Predictions of a model fitted to DFT for materials that may not exist (not first-principles results).

* Zn4MnTe4Se (space group I-4), Mn-site O: ML-r2SCAN+rVV10 with HSE06 band edges (remark: further charges may be stable) (+/0) donor level above the valence band 0.2 eV